Rough figures, taken from calculations and perturbed at random

approximate hybrid DFT (HSE06) predicts that a tantalum–scandium defect pair (TaHf–ScHf) in orthorhombic HfO2 (space group Pca21, No. 29) (remark: some electrons of Sc_Hf–Ta_Hf(-8) may be the host's own; Sc_Hf–Ta_Hf(-8) may not be converged; some electrons of Ta_Hf(-5) may be the host's own; Ta_Hf(-5) may not be converged) has a complex binding energy for Sc_Hf⁻ + Ta_Hf⁵⁻ + 2 e⁻ ⇌ (Sc_Hf–Ta_Hf)⁸⁻ (positive means attraction) of -0.24 eV. approximate hybrid DFT (HSE06) predicts that a silicon–gallium defect pair (SiAl–GaAl) in θ-Al2O3 has a complex binding energy for neutral pair from neutral constituents (positive means attraction) of 0.4 eV. approximate hybrid DFT (HSE06) predicts that a titanium–hafnium defect pair (TiAl–HfAl) in wurtzite AlN has a complex binding energy for Hf_Al⁰ + Ti_Al⁰ ⇌ (Hf_Al–Ti_Al)⁰ (positive means attraction) of 1.24 eV. approximate hybrid DFT (HSE06) gives a gallium–boron defect pair (GaSi–BSi) in diamond cubic Si (space group Fd-3m, No. 227) a complex binding energy for neutral pair from neutral constituents (positive means attraction) of 0.42 eV. approximate hybrid DFT (HSE06) predicts that a nitrogen–germanium defect pair (NO–GeZr) in monoclinic ZrO2 (space group P21/c, No. 14) (remark: the host may rearrange around Ge_Zr–N_O(+7); Ge_Zr–N_O(+7) may not be converged) has a complex binding energy for Ge_Zr⁺ + N_O⁵⁺ + h⁺ ⇌ (Ge_Zr–N_O)⁷⁺ (positive means attraction) of 1.8 eV. approximate hybrid DFT (HSE06) gives a hydrogen–phosphorus defect pair (H_i–P_Si) in quartz (SiO2) (space group P3221, No. 154) (remark: the host may rearrange around P_Si–H_i(-2)) a complex binding energy for P_Si⁻ + H_i⁻ ⇌ (P_Si–H_i)²⁻ (positive means attraction) of 0.42 eV. approximate hybrid DFT (HSE06) predicts that a phosphorus–carbon defect pair (PSi–CSi) in 4H-SiC has a complex binding energy for EF at midgap (positive means attraction) of 0.17 eV. approximate hybrid DFT (HSE06) gives a strontium–lanthanum defect pair (SrHf–LaZr) in monoclinic HfZrO4 (space group Pc, No. 7) (ordered alloy phase) a complex binding energy for EF at the CBM (positive means attraction) of -0.04 eV.